Estimates for ideal, clean interfaces

{"formula": "NiGe (011)/Cu3Al (001) interface", "xc": "ML-estimated r2SCAN+rVV10", "separation work [J m⁻²]": 2.44}
{"formula": "SmSF (001)/Ge (110) interface", "xc": "ML-estimated r2SCAN+rVV10", "separation work [J m⁻²]": 0.79}
{"formula": "CuAl2 (101)/WC (10-11) interface", "xc": "ML-estimated r2SCAN+rVV10", "separation work [J m⁻²]": 3.52}
{"formula": "WSe2 (0001)/B (10-11) interface", "xc": "ML-estimated r2SCAN+rVV10", "separation work [J m⁻²]": 0.76}